| Formula | Method | Schottky barrier height for electrons [eV] |
|---|---|---|
| TiAl(101) on Na2O(111) (antifluorite structure) | ML-r²SCAN+rVV10 with HSE06 band edges | 2.38 |